Estimated by a model fitted to DFT

Task: estimate the estimated HSE06 result for interstitial Li adjacent to interstitial Na in monoclinic hafnium dioxide in P2_1/c (remark: shallow levels aren't counted).
Answer: transition level above valence band (+2/0) 5.06 eV

Task: estimate the ML-predicted HSE06 result for Sb at the Si position adjacent to the C vacancy in 4H-silicon carbide in P6_3mc (remark: shallow levels aren't counted).
Answer: transition level below conduction band (+1/0) 1.18 eV

Task: estimate the ML-r²SCAN result for Sn_i migration in corundum aluminium oxide (2+ charge state).
Answer: migration barrier 2.49 eV

Q: What does ML-HSE06 give for Hf on Zr's site next to In on Zr's site in monoclinic ZrO2 in P21/c (remark: shallow levels aren't counted)?
A: The transition level above valence band (+1/0) is 0.41 eV.